# Approximate values from a learned model for materials that may not exist (not calculations)

ML-r2SCAN+rVV10 with HSE06 band edges predicts that Fe on La's site in LaBi3Se6 (P21/m) (remark: further charges may be stable) has a (0/-) level relative to the valence band maximum of 0.42 eV.

ML-HSE06 gives an O-for-F substitution in MnCuF4 (I4/mcm) (remark: further charges may be stable) a (0/-) level relative to the valence band maximum of 1.77 eV.

ML-r2SCAN with HSE06 band edges gives Ca vacancy in CaInGa3Te4Se2 (P3m1) (remark: further charges may be stable) a (0/-) level relative to the valence band maximum of 0.14 eV.

ML-HSE06 gives Mn on Sn's site in SrSnS3 (Pnma) (remark: further charges may be stable) a (0/-) level relative to the valence band maximum of 0.66 eV.

ML-r2SCAN with HSE06 band edges gives Cu on C's site in CuC2P3 (Cc) (remark: further charges may be stable) a (0/-) level relative to the valence band maximum of 0.52 eV.

ML-r2SCAN with HSE06 band edges gives a Mn-for-Zr substitution in orthorhombic zirconium(IV) nitride (remark: further charges may be stable) a (0/-) level relative to the valence band maximum of 1.04 eV.

ML-DD-RSH-CAM predicts that a Se-for-Al substitution in AlGa7Sb8 (F-43m) (remark: further charges may be stable) has a (0/-) level relative to the valence band maximum of 0.75 eV.

ML-DD-RSH-CAM gives a vacant Se site in GeSiSe4 (I-4c2) (remark: further charges may be stable) a (0/-) level relative to the valence band maximum of 2.17 eV.

ML-HSE06 gives an As self-interstitial in BiAlNa3AsS6 (P-1) (remark: further charges may be stable) a (0/-) level relative to the valence band maximum of 1.46 eV.

ML-r2SCAN with HSE06 band edges predicts that a Co-for-Sc substitution in InSc3S6 (R3) (remark: further charges may be stable) has a (0/-) level relative to the valence band maximum of 1.03 eV.

ML-r2SCAN with HSE06 band edges gives a Sb-for-Si substitution in Al2Si2O7 (C2/c) (remark: further charges may be stable) a (0/-) level relative to the valence band maximum of 4.26 eV.

ML-HSE06 gives a Co-for-Ga substitution in Ga4SiO8 (C2/m) (remark: further charges may be stable) a (0/-) level relative to the valence band maximum of 2.38 eV.